Estimates, from a fitted model

Columns: ML-estimated fundamental band gap [eV]; ML-estimated formation enthalpy [eV atom⁻¹]; ML-estimated fusion temperature [K]; ML-estimated mean atomic volume [Å³]
CuGa$_{0.17}$In$_{0.83}$Se$_2$ is 1.1 -0.53 1200 23.8
Nb3Br7 is 0.51 -1.11 1000 25.6
GeO$_4$Tm$_2$ is 3.7 -3.20 1800 14.27
BiInTe$_3$ is 0.29 -0.27 850 32.5
Tl$_2$ZrCl$_6$ (thallium zirconium chloride) is 4.2 -1.74 880 27.9
OPdSe is 1.1 -0.46 1000 16.62
Cu2ZnSn0.53Ge0.47S4 is 1.7 -0.58 1300 19.39
ClCu$_6$PTe$_5$ is 1.1 -0.19 1000 22.8
Mg$_{0.7}$Ni$_{0.3}$O is 4.4 -2.54 2600 9.26
Cs2Sb2PdSe6 is 1.2 -0.64 840 32.3
Ba$_3$Sb$_2$Se$_8$Si is 1.4 -1.22 1200 30.1
In$_{0.1}$Ga$_{0.9}$As$_{0.85}$P$_{0.15}$ is 1.5 -0.41 1300 22.8
Ag$_{0.84}$K$_{0.16}$B$_3$S$_5$ is 2.6 -0.47 900 18.80
Ba3Se2Cl2 is 3.8 -2.60 1500 32.7
Hg$_{0.2}$Zn$_{0.8}$S is 2.5 -0.85 1600 20.8
Rb$_3$Se$_9$Tb$_5$ is 2.4 -2.02 1700 30.2
NaF$_{0.5}$Cl$_{0.5}$ (Fm-3m, cubic) is 8.8 -2.52 1100 17.37
In$_2$NaS$_{11}$Sn$_3$Tb is 1.8 -0.90 1100 23.1
ClCrK$_3$O$_4$ is 3.0 -2.06 950 19.90
PrGd7O12 is 5.4 -3.77 2500 15.63
P2Ga is 1.3 -0.36 1200 18.94
LiO$_4$Se is 4.7 -1.14 560 12.89
C$_3$Cu$_3$F$_2$Na$_2$O$_9$ is 3.0 -1.61 980 11.24
Ag$_2$BaS$_4$Si is 2.4 -1.06 1300 22.8
F$_4$Mg$_3$O$_5$Ti$_2$ is 4.1 -3.45 1600 11.00
K$_{0.1}$Rb$_{0.9}$VO$_3$ is 2.9 -2.43 870 17.21
Al0.5Fe0.5AgO2 (R-3m) is 2.3 -1.70 1600 11.75
Cu$_{0.88}$Ag$_{0.1}$InTe$_{1.8}$S$_{0.2}$ is 0.9 -0.34 1000 29.0
PH10IO7 is 5.3 -1.20 510 10.84
InSn$_{0.02}$Si$_{0.98}$Se$_3$ is 1.7 -0.58 1100 25.3
Cu$_{0.95}$Co$_{0.05}$Rh$_2$O$_4$ is 1.0 -0.91 1500 10.75
AsBeOSm is 2.0 -2.12 2100 16.03